A fitted model's guesses for possibly hypothetical materials

We ran ML-HSE06 with spin–orbit coupling on the interface of GaAs0.75P0.25 with AlAs0.25Sb0.75 on a (001) GaP substrate (remark: this method failed a lab check) and found that its band offset VBM(first layer) − VBM(second layer) is -0.67 eV. When the interface of GaAs0.1875Sb0.8125 with In0.1875Al0.3125Ga0.5As on a (001) In0.5Al0.5As substrate is calculated with ML-HSE06 with spin–orbit coupling (remark: this method failed a lab check), the band offset VBM(first layer) − VBM(second layer) is 0.77 eV. When the interface of In0.125Al0.875As0.4375Sb0.5625 with In0.5Al0.25Ga0.25As on a (001) InP substrate is calculated with ML-HSE06 with spin–orbit coupling (remark: this method failed a lab check), the band offset VBM(first layer) − VBM(second layer) is 0.29 eV. When the interface of GaAs0.3125Sb0.6875 with GaAs0.1875Sb0.8125 on a (001) InP substrate is calculated with ML-HSE06 with spin–orbit coupling (remark: this method failed a lab check), the band offset VBM(first layer) − VBM(second layer) is -0.11 eV. We ran ML-HSE06 with spin–orbit coupling on the interface of Al0.1875Ga0.8125N with Mg0.125Zn0.875O on a (0001) AlN substrate (remark: this method failed a lab check) and found that its band offset VBM(first layer) − VBM(second layer) is -0.17 eV. When In0.6875Ga0.3125As0.625P0.375/InAs on In0.9375Ga0.0625P(001) is calculated with ML-HSE06 with spin–orbit coupling (remark: this method failed a lab check), the band offset VBM(first layer) − VBM(second layer) is -0.29 eV. We ran ML-HSE06 with spin–orbit coupling on Al0.125Ga0.875As0.375Sb0.625/In0.5Al0.5As on InP(001) (remark: this method failed a lab check) and found that its band offset VBM(first layer) − VBM(second layer) is 0.76 eV. We ran ML-HSE06 with spin–orbit coupling on the interface of MgSe0.9375Te0.0625 with Al0.375Ga0.625As0.875Sb0.125 on a (001) ZnTe substrate (remark: this method failed a lab check) and found that its band offset VBM(first layer) − VBM(second layer) is -1.68 eV. When In0.3125Al0.5625Ga0.125N/In0.125Al0.75Ga0.125N on GaN(0001) is calculated with ML-HSE06 with spin–orbit coupling (remark: this method failed a lab check), the band offset VBM(first layer) − VBM(second layer) is 0.40 eV. We ran ML-HSE06 with spin–orbit coupling on the interface of ZnSe with In0.8125Al0.1875P on a (001) InP substrate (remark: this method failed a lab check) and found that its band offset VBM(first layer) − VBM(second layer) is -0.20 eV. When the interface of In0.4375Al0.3125Ga0.25As0.4375P0.5625 with In0.1875Al0.5625Ga0.25As on a (110) GaAs0.5625Sb0.4375 substrate is calculated with ML-HSE06 with spin–orbit coupling (remark: this method failed a lab check), the band offset VBM(first layer) − VBM(second layer) is -0.10 eV. We ran ML-HSE06 with spin–orbit coupling on In0.625Al0.1875Ga0.1875P/In0.4375Ga0.5625P on GaAs(001) (remark: this method failed a lab check) and found that its band offset VBM(first layer) − VBM(second layer) is -0.06 eV. When the interface of CdS0.4375Se0.5625 with GaSb on a (001) GaSb substrate is calculated with ML-HSE06 with spin–orbit coupling (remark: this method failed a lab check), the band offset VBM(first layer) − VBM(second layer) is -1.55 eV. We ran ML-HSE06 with spin–orbit coupling on the interface of Si0.09375Ge0.8125Sn0.09375 with Si0.34375Ge0.65625 on a (001) In0.625Al0.375As substrate (remark: this method failed a lab check) and found that its band offset VBM(first layer) − VBM(second layer) is 0.14 eV. When the interface of Si0.8125Ge0.125Sn0.0625 with Si0.3125Ge0.6875 on a (001) Si0.75Ge0.25 substrate is calculated with ML-HSE06 with spin–orbit coupling (remark: this method failed a lab check), the band offset VBM(first layer) − VBM(second layer) is -0.34 eV. We ran ML-HSE06 with spin–orbit coupling on Zn0.0625Cd0.9375Te/Cd0.75Mg0.25Te on CdTe(001) (remark: this method failed a lab check) and found that its band offset VBM(first layer) − VBM(second layer) is 0.16 eV. We ran ML-HSE06 with spin–orbit coupling on the interface of InP0.9375Sb0.0625 with AlSb on a (110) InP0.9375Sb0.0625 substrate (remark: this method failed a lab check) and found that its band offset VBM(first layer) − VBM(second layer) is -0.72 eV. When the interface of In0.75Al0.25As with GaAs on a (001) In0.5Ga0.5As substrate is calculated with ML-HSE06 with spin–orbit coupling (remark: this method failed a lab check), the band offset VBM(first layer) − VBM(second layer) is -0.20 eV. We ran ML-HSE06 with spin–orbit coupling on the interface of GaAs with In0.625Al0.375P on a (110) GaAs substrate (remark: this method failed a lab check) and found that its band offset VBM(first layer) − VBM(second layer) is 0.58 eV. We ran ML-HSE06 with spin–orbit coupling on the interface of In0.3125Al0.6875As with InAs0.6875P0.3125 on a (001) GaAs substrate (remark: this method failed a lab check) and found that its band offset VBM(first layer) − VBM(second layer) is -0.40 eV. We ran ML-HSE06 with spin–orbit coupling on the interface of InP with In0.25Ga0.75As on a (110) GaAs substrate (remark: this method failed a lab check) and found that its band offset VBM(first layer) − VBM(second layer) is -0.35 eV. We ran ML-HSE06 with spin–orbit coupling on the interface of AlAs0.4375Sb0.5625 with Cd0.6875Mg0.3125S on a (001) GaAs substrate (remark: this method failed a lab check) and found that its band offset VBM(first layer) − VBM(second layer) is 2.07 eV. When Al0.5625Ga0.4375As0.375Sb0.625/GaSb on GaSb(110) is calculated with ML-HSE06 with spin–orbit coupling (remark: this method failed a lab check), the band offset VBM(first layer) − VBM(second layer) is -0.36 eV. When the interface of AlAs0.9375P0.0625 with Al0.9375Ga0.0625As on a (001) InP substrate is calculated with ML-HSE06 with spin–orbit coupling (remark: this method failed a lab check), the band offset VBM(first layer) − VBM(second layer) is -0.04 eV. When the interface of In0.4375Al0.375Ga0.1875P with Al0.25Ga0.75As0.5625Sb0.4375 on a (110) Ge substrate is calculated with ML-HSE06 with spin–orbit coupling (remark: this method failed a lab check), the band offset VBM(first layer) − VBM(second layer) is -1.20 eV. When the interface of In0.0625Ga0.9375As0.25Sb0.75 with InP on a (001) Si0.75Ge0.25 substrate is calculated with ML-HSE06 with spin–orbit coupling (remark: this method failed a lab check), the band offset VBM(first layer) − VBM(second layer) is 1.22 eV. When InAs0.125P0.875/In0.5625Al0.4375P on InAs(110) is calculated with ML-HSE06 with spin–orbit coupling (remark: this method failed a lab check), the band offset VBM(first layer) − VBM(second layer) is 0.08 eV. We ran ML-HSE06 with spin–orbit coupling on the interface of CdS with AlSb on a (001) GaSb substrate (remark: this method failed a lab check) and found that its band offset VBM(first layer) − VBM(second layer) is -1.54 eV. We ran ML-HSE06 with spin–orbit coupling on AlP0.0625Sb0.9375/In0.4375Al0.5625As0.5625Sb0.4375 on InAs(001) (remark: this method failed a lab check) and found that its band offset VBM(first layer) − VBM(second layer) is 0.09 eV. When the interface of Si0.21875Ge0.78125 with Si0.03125Ge0.875Sn0.09375 on a (001) Si substrate is calculated with ML-HSE06 with spin–orbit coupling (remark: this method failed a lab check), the band offset VBM(first layer) − VBM(second layer) is -0.41 eV. We ran ML-HSE06 with spin–orbit coupling on the interface of ZnSe with ZnSe0.9375Te0.0625 on a (001) In0.5Al0.5As0.375P0.625 substrate (remark: this method failed a lab check) and found that its band offset VBM(first layer) − VBM(second layer) is -0.11 eV. When the interface of Al0.875Ga0.125P0.5625Sb0.4375 with Si0.03125Ge0.96875 on a (001) Ge substrate is calculated with ML-HSE06 with spin–orbit coupling (remark: this method failed a lab check), the band offset VBM(first layer) − VBM(second layer) is -0.63 eV.